ML estimates (not first-principles results)

* amorphous SiAsTe (atomic ratio Si:As:Te = 25:14:61): ML-r²SCAN+D3 (remark: a learned potential made the glass) predicted E_gap (excl. tail states) 1.2 eV
* amorphous Si–Al–O–N (32.5 at.% Si, 3.6 at.% Al, 51.1 at.% O and 12.8 at.% N): ML-r2SCAN (remark: a learned potential made the glass) predicted gap with tail states 4.1 eV
* amorphous GeAsSe (atomic ratio Ge:As:Se = 21:41:38): ML-HSE06 (remark: a learned potential made the glass) predicted E_gap (excl. tail states) 1.9 eV
* amorphous Si59La35Al6 oxide: ML-r2SCAN (remark: a learned potential made the glass) predicted gap with tail states 4.5 eV